* tetragonal ordered AgIn₀.₁₂₅Al₀.₈₇₅S₂ [I-4]: ML-r²SCAN effective mass of a hole (m*h) 2.7 mₑ
* C3H7P3O5 [C2/c]: ML-r2SCAN+rVV10 effective mass of a hole (m*h) 6 mₑ
* trigonal Ti₂ZrBa₃O₉ [P-3m1]: ML-r²SCAN effective mass of a hole (m*h) 2.1 mₑ
* C17H19IN2O [P-1]: ML-r2SCAN+rVV10 effective mass of a hole (m*h) 9 mₑ
* rhombohedral BiY₃Li₄S₈ [R-3m]: ML-r2SCAN+rVV10 effective mass of a hole (m*h) 0.8 mₑ
* LiU6Zn2Mo3O24 [C2/m]: ML-r2SCAN+U effective mass of a hole (m*h) 7 mₑ
* LaGaOSe2 [Pca21]: ML-r²SCAN effective mass of a hole (m*h) 1.0 mₑ
* triclinic In₄Ca₄N₇O₇ [P-1]: ML-r2SCAN+U effective mass of a hole (m*h) 4 mₑ
* FeRhO3 [R3m]: ML-r²SCAN effective mass of a hole (m*h) 3.1 mₑ
* triclinic SbTcO₄Cl [P-1]: ML-r2SCAN+U+rVV10 effective mass of a hole (m*h) 3.2 mₑ
* tetragonal NbTl₂O₃Cl [I4mm]: ML-r2SCAN+rVV10 effective mass of a hole (m*h) 0.8 mₑ
* Rb3CuCl5 [Ibam]: ML-r2SCAN+rVV10 effective mass of a hole (m*h) 6 mₑ